| Crystal | Space group | Functional | Result |
|---|---|---|---|
| Mg6PtIn2 | P-62m | ML-r²SCAN | plasma energy ħω_p 5.49 eV |
| La2MgTi3Ga3Ir7 | P-6m2 | ML-r²SCAN | plasma energy ħω_p 3.01 eV |
| Nb8Re | I4/mmm | ML-r²SCAN | plasma energy ħω_p 6.91 eV |
| TiVCo2 | P4/mmm | ML-r²SCAN | plasma energy ħω_p 3.72 eV |
| Y2Cu6Ba | P-3m1 | ML-r²SCAN | plasma energy ħω_p 3.74 eV |
| Mg2CuAl2 | Immm | ML-r²SCAN | plasma energy ħω_p 6.75 eV |
| CaLi2Al2 | I4/mmm | ML-r²SCAN | plasma energy ħω_p 5.20 eV |
| Ta2PtGa3 | P312 | ML-r²SCAN | plasma energy ħω_p 2.87 eV |
| TiNiRhGa | I-4m2 | ML-r²SCAN | plasma energy ħω_p 1.92 eV |
| LaCuGe3Rh | R-3m | ML-r²SCAN | plasma energy ħω_p 4.08 eV |
| ONbAs | Pnma | ML-r²SCAN, from the Fermi surface | average Drude plasma frequency 2.05 eV |
| V12PdGa3 | Pmmm | ML-r²SCAN, from the Fermi surface | average Drude plasma frequency 1.91 eV |
| Ca3Ag6As5 | Immm | ML-r²SCAN | plasma energy ħω_p 2.64 eV |
| SrHfAs2 | R-3m | ML-r²SCAN | plasma energy ħω_p 1.87 eV |
| LuFe6Ge6 | P6/mmm | ML-r²SCAN | plasma energy ħω_p 1.78 eV |
| Ba2LiZn3Si6Au3 | Pnma | ML-r²SCAN | plasma energy ħω_p 2.95 eV |